Estimates, from a fitted model

Table. ML-estimated volume per atom [Å³].
Eu2MnSe2O7: 14.37
SrBiPd: 27.0
Sb12MoRu4I3: 26.0
La2CoIr0.22Ti0.78O6: 12.26
RbV4HC3O5: 11.49
H6C3SBr2ClO4: 13.90
Sr2NiOsO6: 12.11
La3AgGeS7: 23.0